Task: estimate the ML-r2SCAN meta-GGA result for Pt2AuIn (P4/mmm).
Answer: bulk resistivity at room temperature 11 uOhm cm

Task: estimate the ML-DFT (PBEsol) result for TiSc3 (I4/mmm).
Answer: bulk resistivity at room temperature 99 uOhm cm

Q: What does ML-r2SCAN meta-GGA give for Mo$_4$Zn$_5$ (I4/mmm)?
A: The bulk resistivity at room temperature is 27 uOhm cm.

Q: What does ML-r2SCAN meta-GGA give for Cu$_3$SeS$_4$ (P-43m)?
A: The bulk resistivity at room temperature is 53 uOhm cm.

Q: What does ML-PBEsol+SOC give for HfRuNiZn (F-43m)?
A: The bulk resistivity at room temperature is 17 uOhm cm.

Task: estimate the ML-r2SCAN meta-GGA result for HfAl$_2$V$_{12}$Ga (Pm-3).
Answer: bulk resistivity at room temperature 162 uOhm cm

Task: estimate the ML-r2SCAN meta-GGA result for PdCd (P6$_3$/mmc).
Answer: bulk resistivity at room temperature 4.5 uOhm cm

Q: What does ML-r2SCAN meta-GGA give for NiSi2Sb (C2/m)?
A: The bulk resistivity at room temperature is 20 uOhm cm.

Q: What does ML-r2SCAN meta-GGA give for Sc$_2$V$_3$Ge$_4$ (P2$_1$/c)?
A: The bulk resistivity at room temperature is 84 uOhm cm.

Task: estimate the ML-r2SCAN meta-GGA result for K$_2$Pt$_3$Ge$_4$ (I4/mmm).
Answer: bulk resistivity at room temperature 49 uOhm cm

Task: estimate the ML-r2SCAN meta-GGA result for SmCoGe$_2$Pd$_4$ (I4/mmm).
Answer: bulk resistivity at room temperature 35 uOhm cm

Task: estimate the ML-DFT (PBEsol) result for EuO6 (P63/mmc).
Answer: bulk resistivity at room temperature 71 uOhm cm

Q: What does ML-r2SCAN meta-GGA give for ScZr$_2$N$_3$ (Pnnm)?
A: The bulk resistivity at room temperature is 23 uOhm cm.

Task: estimate the ML-r2SCAN meta-GGA result for NaLi$_4$S$_4$ (P-3m1).
Answer: bulk resistivity at room temperature 35 uOhm cm

Task: estimate the ML-r2SCAN meta-GGA result for Y$_6$PtTe$_5$ (C2/m).
Answer: bulk resistivity at room temperature 94 uOhm cm

Q: What does ML-PBEsol+SOC give for RhIrZn$_2$ (Fm-3m)?
A: The bulk resistivity at room temperature is 5 uOhm cm.

Q: What does ML-r2SCAN meta-GGA give for Sc$_2$GeAs (P4/mmm)?
A: The bulk resistivity at room temperature is 24 uOhm cm.

Task: estimate the ML-r2SCAN meta-GGA result for Sc$_2$Al$_4$SnBC (Immm).
Answer: bulk resistivity at room temperature 25 uOhm cm

Q: What does ML-r2SCAN meta-GGA give for TbZnSnH (P4/nmm)?
A: The bulk resistivity at room temperature is 38 uOhm cm.

Task: estimate the ML-r2SCAN meta-GGA result for Na$_2$Si$_5$Ru$_3$W$_2$ (Imma).
Answer: bulk resistivity at room temperature 67 uOhm cm

Task: estimate the ML-r2SCAN meta-GGA result for YCoIn (C2/m).
Answer: bulk resistivity at room temperature 71 uOhm cm

Q: What does ML-DFT (PBEsol) give for Zr$_2$GaSb$_2$Pd$_3$ (P3m1)?
A: The bulk resistivity at room temperature is 62 uOhm cm.

Task: estimate the ML-r2SCAN meta-GGA result for HoPt$_2$Si (Pnma).
Answer: bulk resistivity at room temperature 61 uOhm cm

Task: estimate the ML-r2SCAN meta-GGA result for ScIrIn (Cmcm).
Answer: bulk resistivity at room temperature 25 uOhm cm

Q: What does ML-r2SCAN meta-GGA give for MnNb$_7$B$_{10}$Rh$_7$ (Cmcm)?
A: The bulk resistivity at room temperature is 62 uOhm cm.

Q: What does ML-r2SCAN meta-GGA give for CuInPoSe (Pnma)?
A: The bulk resistivity at room temperature is 63 uOhm cm.

Q: What does ML-r2SCAN meta-GGA give for SmThN$_2$ (R-3m)?
A: The bulk resistivity at room temperature is 19 uOhm cm.

Q: What does ML-r2SCAN meta-GGA give for LaNiSn (P-62m)?
A: The bulk resistivity at room temperature is 62 uOhm cm.

Q: What does ML-DFT (PBEsol) give for SrHf4N5 (I4/m)?
A: The bulk resistivity at room temperature is 21 uOhm cm.

Task: estimate the ML-r2SCAN meta-GGA result for V3Re4N5 (P-6m2).
Answer: bulk resistivity at room temperature 14 uOhm cm

Q: What does ML-r2SCAN meta-GGA give for PtAg$_3$Au$_{12}$ (P4/mmm)?
A: The bulk resistivity at room temperature is 4.4 uOhm cm.

Q: What does ML-r2SCAN meta-GGA give for La$_6$AlZn$_3$In$_8$ (P4mm)?
A: The bulk resistivity at room temperature is 63 uOhm cm.